crystal  space group  method  conduction-band effective mass [m_e]
AgCu₂Sc₆Cs₃S₁₂  P2₁/m  ML-r²SCAN  0.90
BaSiN₂  R3  ML-r²SCAN  1.21
C14H14Cl2N2OZn  P-1  ML-r2SCAN+rVV10  7.5
Na₄P₄O₁₂·4H₂O  P1̄  ML-r²SCAN  0.52
Al₂AcN₃  Cmc2₁  ML-r²SCAN  0.51
Ca₃Al₂Se₆O₁₈  R3̄c  ML-r²SCAN  3.1
MoSbO₄  P4̄2₁m  ML-r2SCAN+U  0.83
Co₁₀NaRbS₁₆  Cm  ML-r²SCAN  2.28
TiTa₂Ba₂O₉  P3̄  ML-HSE06 with spin-orbit coupling where it matters, over all directions  1.95
Sm(NO₃)₃·6H₂O  P1̄  ML-r2SCAN+rVV10  17.1
InKS₂  R3̄m  ML-HSE06 + SOC  0.39
Na₂H₂As₂O₇  Fmmm  ML-r²SCAN  0.52
Tl₂CS₃  C2/c  ML-r2SCAN+rVV10  0.73
Nd(BrO3)3·6H2O  P-1  ML-r2SCAN+rVV10  3.2
ScMnAl2MoP4O17  P1  ML-r2SCAN+U  15.6
Mg4Se3S  Cmmm  ML-r2SCAN+rVV10  0.32